Machine-learning estimates, not calculations

Q: What does ML-predicted r2SCAN+rVV10 give for trigonal CaCd2As2(10-11) with a H-phase Ti2AlN(0001) overlayer (remark: this method failed a lab check: work of separation)?
A: The interface separation energy is 2.59 J m⁻².